Approximate values: calculated results with some random noise added.

Approximate r2SCAN+rVV10 with HSE06 band edges electron barrier for fcc Pt(110)/monoclinic Ga₂O₃(100) (remark: this method failed a lab check: a barrier's change between two metals on one substrate): about 1.24 eV.
With the approximate r2SCAN with HSE06 band edges functional, the electron barrier for a film of WNi₄ on H-terminated diamond(110) (remark: this method failed its lab check) works out to about 4.7 eV.
The approximate r2SCAN+rVV10 with HSE06 band edges electron barrier for In(101) on BaO-ended BaSnO3(001) (cubic perovskite structure) is about -0.3 eV.
With the approximate r2SCAN with HSE06 band edges functional, the electron barrier for a film of NiB on diamond(110) (remark: this method failed its lab check) works out to about 4.19 eV.
For reference, the approximate r2SCAN with HSE06 band edges electron barrier for a film of Yb₃Si₅ on InGaAs₂(110) (remark: this method failed a lab check: a barrier's change between two contacts on one III–V crystal; this method failed a lab check: a barrier's change between two nitrides or other such compounds on Si or Ge) is about -0.50 eV.
The approximate r2SCAN+rVV10 with HSE06 band edges number for the electron barrier of monolayer MoS2 on NiTe2 (remark: this method failed a lab check: a barrier's change between two contacts, against spectra) is about 0.5 eV.
